These calculated values have been blurred a little, so none is exact

Si₂N₂O (disilicon dinitride oxide) (Cmc2₁), Al-F pair (Al_Si–F_O) by approximate DFT-HSE06 → (0/2−) thermodynamic transition level above the valence band edge 4.4 eV
zinc-blende SiGe (F-43m), interstitial F next to interstitial O, an ordered alloy by approximate DFT-HSE06 → (+/−) thermodynamic transition level above the valence band edge 0.33 eV
ordered Hf₀.₅Zr₀.₅O₂ (Pc), N-Sc pair (N_O–Sc_Hf), ordered alloy structure by approximate DFT-HSE06 → (2+/+) thermodynamic transition level above the valence band edge 2.23 eV
4H-carborundum, Cl-F pair (Cl_C–Fᵢ) by approximate DFT-HSE06 (remark: at or just beyond a band edge in HSE06) → (−/2−) thermodynamic transition level above the valence band edge 3.37 eV
w-aluminium nitride, C-Y pair (C_N–Y_Al) by approximate DFT-HSE06 → (3+/0) thermodynamic transition level above the valence band edge 0.69 eV
bixbyite diindium trioxide, Ca on the In site by approximate DFT-HSE06 (remark: the host may rearrange around Ca_In(+1)) → (+/0) thermodynamic transition level above the valence band edge 0.48 eV
monoclinic hafnium(IV) oxide (P2₁/c), C-N pair (C_O–N_O) by approximate DFT-HSE06 (remark: C_O–N_O(+7) may not be converged; the host may rearrange around C_O–N_O(+5); a level of C_O–N_O may be missing) → (7+/5+) thermodynamic transition level above the valence band edge 0.03 eV
quartz-type germanium(IV) oxide, Al on the Ge site by approximate DFT-HSE06 → (+/0) thermodynamic transition level above the valence band edge 0.69 eV
monoclinic zirconium(IV) oxide, La-vacancy pair (La_Zr–V_O) by approximate DFT-HSE06 → (2+/+) thermodynamic transition level above the valence band edge 0.18 eV
θ-Al2O3 (C2/m), F on O's site next to Mg on Al's site by approximate DFT-HSE06 → (0/2−) thermodynamic transition level above the valence band edge 6.18 eV
hafnon (hafnium(IV) silicate), vacancy-H pair (V_Hf–Hᵢ) by approximate DFT-HSE06 (remark: the host may rearrange around v_Hf–H_i(+1)) → (+/−) thermodynamic transition level above the valence band edge 1.47 eV
fluorite calcium difluoride, Y-Y pair (Y_Ca–Y_Ca) by approximate DFT-HSE06 (remark: the host may rearrange around Y_Ca–Y_Ca(-1); the host may rearrange around Y_Ca–Y_Ca(-2)) → (−/2−) thermodynamic transition level above the valence band edge 9.18 eV